Machine-learning estimates (not calculations).

ML-r²SCAN+rVV10 predicts that monoclinic Ba4SbPF2 (P2/m, No. 10) has a me* of 0.5 m_0.

ML-r²SCAN+rVV10 predicts that monoclinic O5H5BrFeIN2 (P21/c, No. 14) has a me* of 28 m_0.

ML-r²SCAN+U predicts that Co3As2P2WO16 (C2/c) has a me* of 7 m_0.

ML-r2SCAN predicts that monoclinic SrHf(AsO4)2 (C2/m, No. 12) has a me* of 0.6 m_0.